Approximate values from a learned model for materials that may not exist

crystal; space group; case; functional; remark; result
Cu2CdSnTeSe3; Cm; phosphorus atom occupying a tin lattice site; ML-r2SCAN+rVV10 with HSE06 band edges; further charges may be stable; (0/1+) level relative to the valence band maximum 0.59 eV
Pd4PtInGe; P4/mmm; -; ML-DFT (r2SCAN); -; formation energy per atom -0.52 eV atom⁻¹
CaSc6Hf(AsO4)8; I-42m; neutral oxygen vacancy defect, O-rich; ML-DFT (r2SCAN); -; ΔEf 2.19 eV
Bi-Nb-Te-O glass (cation ratio Bi:Nb:Te = 64:23:13); -; -; ML-r2SCAN+rVV10; a learned potential made the glass; formation energy per atom -1.76 eV atom⁻¹